{"compound": "ordered Zn0.2Cd0.8Se", "space_group": "I-4m2, No. 119", "method": "ML-DFT (r2SCAN)", "E_f [eV/atom]": -0.77}
{"compound": "YAg5Ta7", "space_group": "Imm2, No. 44", "method": "ML-DFT (r2SCAN)", "E_f [eV/atom]": 0.09}